# Output of a DFT surrogate (not first-principles results)

Calculations on SrSn0.75Ge0.25O3/CaSnO3 on PbSn0.75Ti0.25O3(001) with an ML model of a dielectric-dependent hybrid + spin-orbit coupling (remark: this method failed a lab check) yield a valence band step from CaSnO3 to SrSn0.75Ge0.25O3 of 0.3 eV. Calculations on the Na0.5K0.5SbO3/BaTiO3 heterojunction on a (001) BiSc0.75In0.25O3 substrate with an ML model of a dielectric-dependent hybrid + spin-orbit coupling (remark: this method failed a lab check) yield a valence band step from BaTiO3 to K0.5Na0.5SbO3 of -0.7 eV. Calculations on the PbHf0.5Zr0.5O3/SrZrO3 heterojunction on a (001) KNbO3 substrate with an ML model of a dielectric-dependent hybrid + spin-orbit coupling (remark: this method failed a lab check) yield a valence band step from SrZrO3 to PbZr0.5Hf0.5O3 of 1.2 eV. Calculations on BaZrO3/PbSnO3 on PbZrO3(001) with an ML model of a dielectric-dependent hybrid + spin-orbit coupling (remark: this method failed a lab check) yield a valence band step from PbSnO3 to BaZrO3 of -0.8 eV.